# Neural-network predictions

Fm-3m CaS(100) on I4/m Nb5Se4(110) by ML-r2SCAN+rVV10 (remark: this method failed a lab check) → W_sep 0.7 J m-2
Sn14H14I12O6Zn [#2] by ML-r2SCAN+rVV10 → mh* 2.3 mₑ
Zn3BaSe4 [#115] by ML-HSE06 → high-frequency dielectric constant 5.9
SiGe (Ge content 78.125%)/GaAsSb (Sb content 25%) heterojunction on a (001) Si0.6875Ge0.3125 substrate by ML-HSE06 + spin-orbit coupling (remark: this method failed a lab check) → ΔEv (first layer relative to the second layer) 0.0 eV
Hg0.1875Zn0.625Cd0.1875S0.4375Se0.5625/Al0.875Ga0.125As0.875Sb0.125 heterojunction on a (110) GaAs substrate by ML-HSE06 + spin-orbit coupling (remark: this method failed a lab check) → ΔEc (second layer relative to the first layer) 0.6 eV
Ba2Ti4Tl4MoO15 [#12] by ML-r2SCAN+rVV10 → bulk modulus K 58 GPa
glassy GaAsSeS (atomic ratio Ga:As:Se:S = 37:18:24:21) by ML-HSE06 (remark: a learned potential made the glass) → predicted band gap excluding tail states 2.5 eV
glassy Si–Sc–O–N (23.2 at.% Si, 13.6 at.% Sc, 55.6 at.% O and 7.6 at.% N) by an ML model of a learned potential → density 2.8 g cm⁻³
amorphous Hf64Si30Sr6 oxide by ML-r2SCAN+rVV10 (remark: a learned potential made the glass) → formation energy per atom -3.5 eV per atom
Sm4Ta3Ge3Ir2Au2 [#63] by ML-r²SCAN (remark: 4f levels left out) → predicted E_gap 0.0 eV
Pt2Sn2SeS [P21] by ML-G0W0 with spin-orbit coupling → predicted E_gap 0.7 eV
amorphous Cu94Mg6 oxynitride with 45% N by ML-r2SCAN+rVV10 (remark: a learned potential made the glass) → E 69 GPa